In2Au8Mg (C2/m) by ML-DFT-r2SCAN -> plasmonic quality −ε1/ε2 at 633 nm 1.3
AgNi3Ca2As4 (P-4m2) by ML-DFT-r2SCAN -> plasmonic quality −ε1/ε2 at 633 nm 0.6
PdAg2Ga4 (P2/m) by ML-DFT-r2SCAN -> plasmonic quality −ε1/ε2 at 633 nm 0.7
Mo4Nb5 (I4/mmm) by ML-DFT-r2SCAN -> plasmonic quality −ε1/ε2 at 633 nm 0.1
Cu5LaSi (P3) by ML-DFT-r2SCAN -> plasmonic quality −ε1/ε2 at 633 nm 0.3
Zn9AuPt2 (P4/mmm) by ML-DFT-r2SCAN -> plasmonic quality −ε1/ε2 at 633 nm 1.3
Pd3Se4 (R-3m) by ML-r2SCAN+rVV10 -> plasmonic quality −ε1/ε2 at 633 nm 0.6
Sc15YGe32 (Cm) by ML-DFT-r2SCAN -> plasmonic quality −ε1/ε2 at 633 nm 0.1
IrAg5La6 (Cmmm) by ML-DFT-r2SCAN -> plasmonic quality −ε1/ε2 at 633 nm 0.1
Y3CuTi3 (C2/m) by ML-DFT-r2SCAN -> plasmonic quality −ε1/ε2 at 633 nm 0.1
Al12Ba (I4/mmm) by ML-DFT-r2SCAN -> plasmonic quality −ε1/ε2 at 633 nm 1.3
InZr4C2Sb (P-6m2) by ML-DFT-r2SCAN -> plasmonic quality −ε1/ε2 at 633 nm 0.1
Ru4TiZr5 (P4/mmm) by ML-DFT-r2SCAN -> plasmonic quality −ε1/ε2 at 633 nm 0.0
Ag15Ge2Ir6Pd5Rh4 (Pbam) by ML-DFT-r2SCAN -> plasmonic quality −ε1/ε2 at 633 nm 0.5
Pd6Zn2Pt (C2/m) by ML-DFT-r2SCAN -> plasmonic quality −ε1/ε2 at 633 nm 0.6
RhGa3Y2 (R-3m) by ML-DFT-r2SCAN -> plasmonic quality −ε1/ε2 at 633 nm 0.2
ZnHg4Te3 (Cmmm) by ML-r2SCAN+rVV10 -> plasmonic quality −ε1/ε2 at 633 nm 0.0
AlAg3Sc2 (Cmmm) by ML-DFT-r2SCAN -> plasmonic quality −ε1/ε2 at 633 nm 0.3
Mg4ScTiAlZn (P21/m) by ML-DFT-r2SCAN -> plasmonic quality −ε1/ε2 at 633 nm 0.2
ZnCuCa4 (C2/c) by ML-DFT-r2SCAN -> plasmonic quality −ε1/ε2 at 633 nm 1.7
In5CuPdLa (Imm2) by ML-DFT-r2SCAN -> plasmonic quality −ε1/ε2 at 633 nm 0.3
SnPdFe2 (Cmcm) by ML-DFT-r2SCAN -> plasmonic quality −ε1/ε2 at 633 nm 0.3
Au3Pd2Ca (P6/mmm) by ML-DFT-r2SCAN -> plasmonic quality −ε1/ε2 at 633 nm 0.4
Rh35Ir5Mn14Sc6Y14 (C2/m) by ML-DFT-r2SCAN -> plasmonic quality −ε1/ε2 at 633 nm 0.1